Machine-learning estimates, not calculations

{"compound": "F-43m AlAs(111)B on P4/mmm K2PdCl4(100)", "method": "ML-predicted r²SCAN+rVV10", "work of separation [J/m²]": 0.45}
{"compound": "pyrochlore lutetium stannate (110)/orthorhombic thorium disulfide (001) interface", "method": "ML-predicted r²SCAN+rVV10", "work of separation [J/m²]": 1.07}
{"compound": "rock-salt indium monotelluride (111)/B2 PrMg (110) interface", "method": "ML-predicted r²SCAN+rVV10", "work of separation [J/m²]": 1.77}
{"compound": "cubic germanium (100)/hexagonal cadmium sulfide (101̄0) interface", "method": "ML-predicted r²SCAN+rVV10", "work of separation [J/m²]": 0.9}
{"compound": "Pmmn CuTe(001) on P21/c Co2Al9(011)", "method": "ML-predicted r²SCAN+rVV10", "work of separation [J/m²]": 0.76}
{"compound": "tetragonal Nb₅Ge₃ (110)/C15 YNi₂ (100) interface", "method": "ML-predicted r²SCAN+rVV10", "work of separation [J/m²]": 3.5}
{"compound": "orthorhombic Ru₅Si₃ (110)/half-Heusler YNiSb (110) interface", "method": "ML-predicted r²SCAN+rVV10", "remark": "this method failed a lab check: work of separation", "work of separation [J/m²]": 2.81}
{"compound": "C15 YPt₂ (111)/hexagonal magnesium (0001) interface", "method": "ML-predicted r²SCAN+rVV10", "work of separation [J/m²]": 2.98}
{"compound": "cubic BaMoO₃ (111)/tetragonal lead chlorofluoride (001) interface", "method": "ML-predicted r²SCAN+rVV10", "remark": "this method failed a lab check: work of separation", "work of separation [J/m²]": 1.14}
{"compound": "cubic Pd₃Sn (110)/tetragonal silver indium sulfide (110) interface", "method": "ML-predicted r²SCAN+rVV10", "remark": "this method failed a lab check: work of separation", "work of separation [J/m²]": 1.69}
{"compound": "orthorhombic Nb₃B₄ (001)/rhombohedral copper aluminum oxide (112̄0) interface", "method": "ML-predicted r²SCAN+rVV10", "remark": "this method failed a lab check: work of separation", "work of separation [J/m²]": 1.96}
{"compound": "orthorhombic zirconium monosilicide (010)/double perovskite tricalcium tungstate (010) interface", "method": "ML-predicted r²SCAN+rVV10", "remark": "this method failed a lab check: work of separation", "work of separation [J/m²]": 1.41}
{"compound": "trigonal zirconium ditelluride (0001)/kagome CoSn (101̄0) interface", "method": "ML-predicted r²SCAN+rVV10", "work of separation [J/m²]": 1.03}
{"compound": "orthorhombic magnesium silicon nitride (100)/monoclinic hafnium oxide (101̄) interface", "method": "ML-predicted r²SCAN+rVV10", "work of separation [J/m²]": 2.42}
{"compound": "Pmn21 WTe2(001) on P63/mmc Er(0001)", "method": "ML-predicted r²SCAN+rVV10", "work of separation [J/m²]": 1.96}
{"compound": "rock-salt thorium monoselenide (100)/rhombohedral germanium telluride (112̄0) interface", "method": "ML-predicted r²SCAN+rVV10", "remark": "this method failed a lab check: work of separation", "work of separation [J/m²]": 1.22}
{"compound": "ferroelectric orthorhombic hafnium oxide (100)/tetragonal zirconia (001) interface", "method": "ML-predicted r²SCAN+rVV10", "work of separation [J/m²]": 2.82}
{"compound": "cubic cesium fluoride (110)/tetragonal germanium dioxide (110) interface", "method": "ML-predicted r²SCAN+rVV10", "work of separation [J/m²]": 0.55}
{"compound": "iron (110) deposited on Zr-terminated orthorhombic perovskite-type calcium zirconate (010)", "method": "ML-predicted r²SCAN+rVV10", "remark": "this method failed a lab check: a work of adhesion's change between two substrates", "work of separation [J/m²]": 1.74}
{"compound": "trigonal Zr₅Te₆ (112̄0)/tetragonal Nb₃Si₂ (100) interface", "method": "ML-predicted r²SCAN+rVV10", "work of separation [J/m²]": 3.27}
{"compound": "palladium (111) deposited on C49-type hafnium disilicide (111)", "method": "ML-predicted r²SCAN+rVV10", "remark": "this method has passed no lab check, and failed one on pairs that react", "work of separation [J/m²]": 4.27}
{"compound": "hexagonal molybdenum monocarbide (112̄0)/tetragonal copper dialuminide (211) interface", "method": "ML-predicted r²SCAN+rVV10", "work of separation [J/m²]": 3.39}
{"compound": "NaTl-type LiGa (111)/monoclinic PbTi₃O₇ (001) interface", "method": "ML-predicted r²SCAN+rVV10", "remark": "this method failed a lab check: work of separation", "work of separation [J/m²]": 1.51}
{"compound": "monoclinic bismuth scandate (010)/orthorhombic barium magnesium fluoride (010) interface", "method": "ML-predicted r²SCAN+rVV10", "work of separation [J/m²]": 0.81}
{"compound": "tetragonal cadmium germanium arsenide (101)/zinc-blende zinc telluride (100) interface", "method": "ML-predicted r²SCAN+rVV10", "work of separation [J/m²]": 0.52}
{"compound": "Pa-3 PdSb2(111) on P63/mmc Hf2S(0001)", "method": "ML-predicted r²SCAN+rVV10", "work of separation [J/m²]": 3.44}
{"compound": "R-3m Bi(01-12) on C2/m Ni3Sn4(100)", "method": "ML-predicted r²SCAN+rVV10", "work of separation [J/m²]": 1.69}
{"compound": "Cmcm CaAg(111) on Pnma Co2Si(001)", "method": "ML-predicted r²SCAN+rVV10", "work of separation [J/m²]": 2.6}
{"compound": "tetragonal barium titanate (110)/cubic lead titanate (110) interface", "method": "ML-predicted r²SCAN+rVV10", "work of separation [J/m²]": 2.83}
{"compound": "Pm-3m FeNi3(111) on Fm-3m Li2O(111)", "method": "ML-predicted r²SCAN+rVV10", "remark": "this method failed a lab check: work of separation", "work of separation [J/m²]": 0.68}
{"compound": "A15 Nb₃Au (110)/rhombohedral lanthanum aluminate (101̄4) interface", "method": "ML-predicted r²SCAN+rVV10", "remark": "this method failed a lab check: work of separation", "work of separation [J/m²]": 2.13}
{"compound": "orthorhombic copper germanide (001)/hexagonal Ta₂GaC (0001) interface", "method": "ML-predicted r²SCAN+rVV10", "work of separation [J/m²]": 4.11}